Estimates for ideal, clean interfaces

Pn-3m Cu2O(111) on R-3m GaGeTe(0001); surrogate r2SCAN+rVV10; interfacial work of separation 0.61 J/m^2
AlGaAs2(100) [zincblende (110)] on top of Li3NbO4(110); surrogate r2SCAN+rVV10; interfacial work of separation 0.83 J/m^2
Y2C(10-14) on top of Cu(100); surrogate r2SCAN+rVV10; interfacial work of separation 2.35 J/m^2
YIr2(111) on top of TiIr3(111); surrogate r2SCAN+rVV10; interfacial work of separation 4.53 J/m^2
P63/mmc ScTe(10-11) on Pm-3m RuAl(100); surrogate r2SCAN+rVV10; interfacial work of separation 4.5 J/m^2
RuB2(001) on top of Mo(100); surrogate r2SCAN+rVV10; interfacial work of separation 4.4 J/m^2
Pb(111)/SrSnO3(001) stack; surrogate r2SCAN+rVV10 (remark: this method failed a lab check: a work of adhesion's change between two substrates); interfacial work of separation 0.91 J/m^2
PdSb2(111) on top of Rh(111); surrogate r2SCAN+rVV10; interfacial work of separation 2.87 J/m^2
V3B4(110) on top of Pd3Sn(110); surrogate r2SCAN+rVV10; interfacial work of separation 3.5 J/m^2
Pm-3m NiAl(110) on Pm-3m LaSn3(110); surrogate r2SCAN+rVV10; interfacial work of separation 1.7 J/m^2
Ti3AlN(100) on top of Nb3B2(100); surrogate r2SCAN+rVV10; interfacial work of separation 3.79 J/m^2
Sc3InN(110) on top of Sm2O2Te(103); surrogate r2SCAN+rVV10 (remark: this method failed a lab check: work of separation); interfacial work of separation 1.73 J/m^2